According to ML-r²SCAN+rVV10, an Ag (001)/La$_{2}$SiO$_{5}$ (−101) stack (remark: this method failed a lab check) has a W$_{ad}$ (capped at 2γ_metal) of 0.73 J/m2.

At the ML-r²SCAN+rVV10 level, an Ag (001)/TaB (101) stack (remark: this method failed a lab check) shows a W$_{ad}$ (capped at 2γ_metal) of 2.51 J/m2.

According to ML-r²SCAN+rVV10, an Ag (001)/ReO$_{3}$ (110) stack (remark: this method failed a lab check) has a W$_{ad}$ (capped at 2γ_metal) of 0.77 J/m2.

At the ML-r²SCAN+rVV10 level, a La (001)/WB (110) stack (remark: this method failed a lab check) shows a W$_{ad}$ (capped at 2γ_metal) of 1.69 J/m2.

At the ML-r²SCAN+rVV10 level, a Tl (0001)/VC (001) stack (remark: this method failed a lab check) shows a W$_{ad}$ (capped at 2γ_metal) of 0.97 J/m2.

According to ML-r²SCAN+rVV10, Ga(010) on CaCO3(10−14) (calcite structure) (remark: this method failed a lab check) has a W$_{ad}$ (capped at 2γ_metal) of 0.455 J/m2.

According to ML-r²SCAN+rVV10, a Ni (111)/Al$_{2}$SiO$_{5}$ (001) stack (remark: this method failed a lab check) has a W$_{ad}$ (capped at 2γ_metal) of 1.14 J/m2.

At the ML-r²SCAN+rVV10 level, a TiAl (101)/WSi$_{2}$ (101) stack (remark: this method failed a lab check) shows a W$_{ad}$ (capped at 2γ_metal) of 3.60 J/m2.